Estimated by a model fitted to DFT

R-3c Zr3O(10-11) deposited on Pnnm CuSe2(010) | ML-r²SCAN+rVV10 | ideal work of separation: 4.33 J/m^2
P63/mmc Ti2GaC(10-10) on Immm Na2PtO2(001) | ML-r²SCAN+rVV10 (remark: this method failed a lab check: work of separation) | ideal work of separation: 1.91 J/m^2
Pn-3m Cu2O(110) on Pnma LaLuO3(001) | ML-r²SCAN+rVV10 | ideal work of separation: 1.62 J/m^2
interface between Sc(0001) and Al-terminated Ti2AlN(0001) | ML-r²SCAN+rVV10 (remark: this method has passed no lab check, and failed one on pairs that react) | ideal work of separation: 3.01 J/m^2
P63/m Ti3Se4(10-10) deposited on Pbcm TlF(100) | ML-r²SCAN+rVV10 (remark: this method failed a lab check: work of separation) | ideal work of separation: 0.8 J/m^2
Pbca PdS2(001) deposited on Fm-3m CaS(100) | ML-r²SCAN+rVV10 | ideal work of separation: 0.61 J/m^2
R-3m CuRhO2(10-11) deposited on Cmcm SnSe(111) | ML-r²SCAN+rVV10 | ideal work of separation: 1.4 J/m^2
Pmmn Cu3Sn(100) deposited on P6/mmm ZrB2(11-20) | ML-r²SCAN+rVV10 | ideal work of separation: 3.04 J/m^2
Pca21 ZrO2(110) deposited on Pnnm OsP2(010) | ML-r²SCAN+rVV10 | ideal work of separation: 1.36 J/m^2
Pnma Co2Si(101) deposited on P4/mbm V3B2(201) | ML-r²SCAN+rVV10 | ideal work of separation: 5.29 J/m^2
R3m GeTe(11-20) on F-43m BeSe(110) | ML-r²SCAN+rVV10 | ideal work of separation: 0.26 J/m^2
P-3m1 Ta2C(10-10) deposited on P4/nmm ZrS(001) | ML-r²SCAN+rVV10 | ideal work of separation: 2.83 J/m^2